Surrogate-model predictions

With estimated HSE06, we obtain for the K–Se complex (K_Ga–Se_As) in zincblende GaAs a binding energy (positive if they attract) (K_Ga(-2) + Se_As(+1) → K_Ga–Se_As(-1)) of 1.08 eV. With ML-estimated HSE06, we obtain for diffusion of interstitial Cr in ordered Si0.5Ge0.5 [F-43m] (ordered zinc-blende, +3 charge state) a migration barrier of 1.3 eV. With ML-predicted HSE06, we obtain for the As–Si complex (As_O–Si_Ga) in monoclinic Ga2O3 a binding energy (positive if they attract) (As_O(+5) + Si_Ga(+1) → As_O–Si_Ga(+6)) of -1.36 eV. Calculations on the Mo–Nb complex (Mo_C–Nb_Si) in 3C-SiC with ML-predicted HSE06 yield a binding energy (positive if they attract) (Fermi level at the valence band's top) of -0.31 eV. Calculations on diffusion of interstitial Pd in HfO2 [Pca2_1] (polar orthorhombic, +2 charge state) with ML-predicted HSE06 yield a migration barrier of 2.23 eV. With ML-predicted HSE06, we obtain for interstitial Co next to interstitial Li in diamond-cubic Ge [Fd-3m] a binding energy (positive if they attract) (between neutral defects) of 0.02 eV. With surrogate HSE06, we obtain for the Cl–Pt complex (Cl_Si–Pt_Si) in c-Si (remark: shallow levels aren't counted) a transition level above valence band (+1/0) of 0.84 eV. Calculations on the S–Cl complex (S_O–Cl_i) in monoclinic ZrO2 [P2_1/c] with estimated HSE06 yield a binding energy (positive if they attract) (between neutral defects) of 0.47 eV. With estimated HSE06, we obtain for As on N's site next to interstitial Na in β-Si3N4 [P63/m] (remark: shallow levels aren't counted) a transition level above valence band (+1/-1) of 4.39 eV. Calculations on the Cl–Ga complex (Cl_Sb–Ga_Sb) in cubic GaSb with estimated HSE06 yield a binding energy (positive if they attract) (Cl_Sb(+1) + Ga_Sb(-2) → Cl_Sb–Ga_Sb(-1)) of 0.59 eV. With ML-estimated HSE06, we obtain for N migration by the interstitial mechanism in SrTiO3 [I4/mcm] (tetragonal, charge +1) a migration barrier of 1.35 eV. Calculations on the W–W complex (W_B–W_B) in h-BN [P6_3/mmc] with ML-predicted HSE06 yield a binding energy (positive if they attract) (between neutral defects) of 1.73 eV. With surrogate HSE06, we obtain for the C–Mo complex (C_N–Mo_Ga) in wurtzite GaN [P6_3mc] (remark: shallow levels aren't counted) a transition level above valence band (+1/0) of 2.22 eV. Calculations on the Cr–Si complex (Cr_i–Si_i) in quartz (SiO2) [P3_221] with ML-estimated HSE06 yield a binding energy (positive if they attract) (Fermi level at the valence band's top) of -2.72 eV. With ML-estimated HSE06, we obtain for the Br–Si complex (Br_C–Si_C) in cubic diamond (C) a binding energy (positive if they attract) (Br_C(+1) + Si_C(0) → Br_C–Si_C(+1)) of -0.15 eV. With surrogate HSE06, we obtain for Si on As's site next to Y on B's site in cubic BAs [F-43m] a binding energy (positive if they attract) (Si_As(-1) + Y_B(0) + h⁺ → Si_As–Y_B(0)) of 0.35 eV.